A fitted model's guesses.

We ran ML-DFT-r2SCAN on the (100) surface of Sr5In2Sn (I4/mcm) and found that its work function is 2.71 eV.

When non-crystalline Ti0.7W0.2Nb0.1O2.25 is calculated with ML-r2SCAN+rVV10 (remark: a learned potential made the glass), the formation energy per atom is -2.98 eV atom⁻¹.

We ran ML-DFT-PBEsol on Zr9CuGe2O6 (C2/m) and found that its modulus of rigidity is 80 GPa.

When RuTeSe (Pbca) is calculated with ML-DFT-r2SCAN (remark: without LO-TO splitting), the ω_max(Γ) is 257 cm^-1.

When a-B5Fe91Si4 is calculated with ML-DFT-r2SCAN (remark: a learned potential made the glass), the formation energy per atom is 0.07 eV atom⁻¹.

We ran ML-RPBE on the (100) surface of ordered AuIn0.5Al0.5Se2 (I-4) and found that its energy of oxygen adsorption with the revised Perdew–Burke–Ernzerhof (RPBE) functional is 0.67 eV.

When the (011) surface of AuGeNbO5 (P-1) (from the bulk band edges) is calculated with ML-DFT-r2SCAN, the ionisation energy is 6.67 eV.

We ran ML-DFT (LDA) on Sc6Cr3O16 (Im-3m) and found that its K_0 is 202 GPa.

When non-crystalline Sb30Se57Te13 is calculated with ML-r2SCAN+rVV10 (remark: a learned potential made the glass), the ρ is 5.25 g/cm³.

We ran ML-r2SCAN, quasi-harmonic to first order on Gd2NiH6 (Fm-3m) and found that its r²SCAN orientation-averaged coefficient of linear thermal expansion at 300 K is 13.6 10⁻⁶/K.

We ran ML-r2SCAN+rVV10 on non-crystalline Al0.44Si0.33Na0.23O1.435 (remark: a learned potential made the glass) and found that its ρ is 2.52 g/cm³.

When the (001) surface of SiGeS3 (P21/m) is calculated with ML-r2SCAN+rVV10, the ionisation energy is 5.80 eV.

We ran ML-DFT-r2SCAN on the (10-11) surface of CaZn2As2 (P-3m1) and found that its ionisation energy is 3.98 eV.

When non-crystalline Si0.52Mg0.31Y0.17O1.605 is calculated with ML-DFT-r2SCAN (remark: a learned potential made the glass), the formation energy per atom is -3.09 eV atom⁻¹.

We ran ML-DFT-r2SCAN on Hf3NiPd3Y4 (Pm) (remark: without LO-TO splitting) and found that its ω_max(Γ) is 199 cm^-1.

We ran ML-DFT-r2SCAN on amorphous Al40As35Y25 oxide (remark: a learned potential made the glass) and found that its predicted E_g (with band tails) is 3.89 eV.

When Cs3K21Fe8Sb14P2 (P1) is calculated with ML-r2SCAN+rVV10, the hole effective mass m_p* is 7.2 m_0.

We ran ML-DFT-r2SCAN on Ag3Zn on amorphous Al2O3 (remark: a learned potential made the glass; this method failed a lab check) and found that its effective workfunction Φ_eff is 3.98 eV.

We ran ML-DFT-r2SCAN on the interface between GaNi and a-ZrO2 (remark: a learned potential made the glass; this method failed a lab check) and found that its effective workfunction Φ_eff is 4.06 eV.

We ran ML-DFT-r2SCAN on Ba2YbPaO6 (Fm-3m) and found that its hole effective mass m_p* is 2.98 m_0.

We ran ML-r2SCAN+rVV10 with HSE06 band edges on CaS(100)/AlInN2(010) [wurtzite (10-10)] and found that its valence band offset (CaS relative to AlInN2) is -0.15 eV.

When Sc8Ag4As7Se7 (I4) is calculated with ML-GW (G0W0 from HSE06), the predicted energy band gap is 0.14 eV.

We ran ML-HSE06+SOC on the Al0.0625Ga0.9375As0.625P0.375/GaAsP (P content 6.25%) heterojunction (substrate: InP(001)) (remark: this method failed a lab check) and found that its valence band offset (Al0.0625Ga0.9375As0.625P0.375 relative to GaAs0.9375P0.0625) is -0.09 eV.

When the (001) surface of YPd2Zn (Pmma) is calculated with ML-DFT-r2SCAN, the specific surface energy is 1.10 J m⁻².